Throughout this document, values are a machine-learned model's estimates of what the named functional would produce, not calculations or measurements. Some random noise has been added.

For the SnAl3V cluster in Si (Fd-3m) (remark: all defects neutral), estimated HSE06 gives the total binding energy as 4.5 eV.
What does estimated HSE06 give for the trap binding energy (last interstitial only, all species neutral, positive if trapped) of the defect in silicon made by adding a single Cu interstitial to the vacancy-centred Zn2V cluster? about 2.59 eV.
We consider a complex of Li occupying one Si site and Sb substituting for Si at nearest-neighbour separation in SiGe, for which the estimated HSE06 association energy (energy released on pairing, with all species neutral) is 1.51 eV.
Estimated HSE06 | the B_Ge substitutional defect paired with the C interstitial at nearest-neighbour distance in Ge | neutral binding energy (referenced to the two isolated neutral defects, positive if pairing is favoured) | 1.91 eV
With exchange and correlation described by estimated HSE06, the binding energy for an extra Na atom between lattice sites and substitutional Br side by side in Si (Fd-3m) (remark: all defects neutral) is 1.12 eV.
Note on the Se-on-Ge substitution and the Ag_i defect side by side in SiGe: binding energy (drop in energy from two distant neutral defects to one neutral pair) with estimated HSE06 is 0.5 eV.
The entry for silicon with an extra Hf atom between lattice sites sitting right next to substitutional Ba on the Si site records the estimated HSE06 defect-pair binding energy (all species neutral, positive for attraction) as 2.9 eV.
Checked the estimated HSE06 neutral-interstitial binding energy for the complex formed when a single Ag interstitial joins the dopant-decorated vacancy Bi3V in germanium and got 1.5 eV.
According to estimated HSE06, the pair stabilization energy (energy saved by combining two neutral defects into a neutral complex) for substitutional P on the Si site paired with a single Sb atom replacing Si at nearest-neighbour distance in silicon equals 0.1 eV.
The entry for Fe at a site normally held by Ge and an extra Hf atom between lattice sites on neighbouring sites in SiGe, ordered as zinc blende (the real alloy is random) records the estimated HSE06 pair binding energy (energy of the isolated neutral defects minus that of the neutral pair) as 2.3 eV.
Checked the estimated HSE06 binding energy (energy released when two neutral defects form a neutral pair) for one Cl atom in an interstitial position and the vanadium interstitial in adjacent positions in the germanium lattice and got 0.3 eV.
We report the estimated HSE06 defect-pair binding energy for the Ti_i defect and substitutional Se on neighbouring sites in Si (Fd-3m) (remark: all defects neutral) as 0.9 eV.
Here the neutral-pair binding energy for the 1NN complex of a single Na atom replacing Ge with substitutional Mg on the Si site in SiGe, ordered as zinc blende (the real alloy is random) is given by estimated HSE06 as 2.0 eV.
For Ge containing interstitial O attached to the dopant-decorated vacancy In3V (remark: all defects neutral), the estimated HSE06 binding energy of the added interstitial is 2.53 eV.
Method: estimated HSE06; property: neutral-pair binding energy; structure: a pair of adjacent defects in silicon comprising one Co atom in place of a host Si atom and Na at an interstitial site; value: 1.2 eV.
Applied to Fe substituting for Si next to the O_i defect in silicon, estimated HSE06 gives the binding energy (cost of moving the two defects far apart, all species neutral) as 0.3 eV.
